β-Al$_{0.5}$In$_{0.25}$Ga$_{1.25}$O$_3$–β-(Al$_x$Ga$_{1-x}$)$_2$O$_3$ (x = 0.375) heterointerface, strained to β-Al$_{0.75}$In$_{0.5}$Ga$_{0.75}$O$_3$ (010) by an ML model of a dielectric-dependent hybrid + spin-orbit coupling (remark: this method failed a lab check) → conduction band discontinuity ΔE$_c$ (positive if higher in β-Al$_{0.75}$Ga$_{1.25}$O$_3$) 0.48 eV
LaGaO$_3$–BaTiO$_3$ heterointerface, strained to K$_{0.5}$Ag$_{0.5}$TaO$_3$ (001) by an ML model of a dielectric-dependent hybrid + spin-orbit coupling (remark: this method failed a lab check) → conduction band discontinuity ΔE$_c$ (positive if higher in BaTiO$_3$) -2.09 eV
BiSc$_x$In$_{1-x}$O$_3$ (x = 0.5)–SrZr$_x$Hf$_{1-x}$O$_3$ (x = 0.75) heterointerface, strained to Ca$_{0.5}$Pb$_{0.5}$HfO$_3$ (001) by an ML model of a dielectric-dependent hybrid + spin-orbit coupling (remark: this method failed a lab check) → conduction band discontinuity ΔE$_c$ (positive if higher in SrZr$_{0.75}$Hf$_{0.25}$O$_3$) 1.18 eV
β-AlGaO$_3$–β-(Al$_x$In$_{1-x}$)$_2$O$_3$ (x = 0.75) heterointerface, strained to β-Al$_{0.5}$In$_{0.5}$GaO$_3$ (001) by an ML model of a dielectric-dependent hybrid + spin-orbit coupling (remark: this method failed a lab check) → conduction band discontinuity ΔE$_c$ (positive if higher in β-Al$_{1.5}$In$_{0.5}$O$_3$) 0.03 eV
BaSnO3/K0.5Ag0.5Nb0.25Sb0.75O3 on Ba0.5Sr0.5TiO3(001) by an ML model of a dielectric-dependent hybrid + spin-orbit coupling (remark: this method failed a lab check) → conduction band discontinuity ΔE$_c$ (positive if higher in K$_{0.5}$Ag$_{0.5}$Nb$_{0.25}$Sb$_{0.75}$O$_3$) -0.34 eV
PbSnO$_3$–Ba$_{0.5}$Pb$_{0.5}$Zr$_{0.75}$Hf$_{0.25}$O$_3$ heterointerface, strained to BaSnO$_3$ (001) by an ML model of a dielectric-dependent hybrid + spin-orbit coupling (remark: this method failed a lab check) → conduction band discontinuity ΔE$_c$ (positive if higher in Ba$_{0.5}$Pb$_{0.5}$Zr$_{0.75}$Hf$_{0.25}$O$_3$) 1.41 eV
β-Al$_x$In$_{1-x}$GaO$_3$ (x = 0.75)–β-(Al$_x$Sc$_{1-x}$)$_2$O$_3$ (x = 0.125) heterointerface, strained to β-Al$_{1.25}$In$_{0.5}$Ga$_{0.25}$O$_3$ (010) by an ML model of a dielectric-dependent hybrid + spin-orbit coupling (remark: this method failed a lab check) → conduction band discontinuity ΔE$_c$ (positive if higher in β-Al$_{0.25}$Sc$_{1.75}$O$_3$) 0.93 eV
Ba$_x$Ca$_{1-x}$HfO$_3$ (x = 0.5)–CaZr$_x$Ge$_{1-x}$O$_3$ (x = 0.5) heterointerface, strained to SrTiO$_3$ (001) by an ML model of a dielectric-dependent hybrid + spin-orbit coupling (remark: this method failed a lab check) → conduction band discontinuity ΔE$_c$ (positive if higher in CaZr$_{0.5}$Ge$_{0.5}$O$_3$) 0.62 eV